Compound & Symmetry & Method & Estimated E$_{gap}$ [eV] \\
\hline
Ac$_{2}$TcO$_{5}$ & I4/m, No. 87 & ML-G0W0 with spin-orbit coupling & 2.23 \\